Approximate values from a learned model for possibly hypothetical materials (not simulated directly).

CoMoY2O6 (No. 14), (0 0 1) facet, from the bulk band edges by ML-HSE => VBM depth below vacuum 3.71 eV
CaSrZnAs2 (No. 36), (1 0 0) facet, from the bulk band edges by ML-r2SCAN+rVV10 => VBM depth below vacuum 3.86 eV
HfSeO3 (No. 62), (1 1 0) facet, from the bulk band edges by ML-r2SCAN+U => VBM depth below vacuum 6.29 eV
CuBiSiS4 (No. 82), (1 0 0) facet, from the bulk band edges by ML-r²SCAN => VBM depth below vacuum 5.78 eV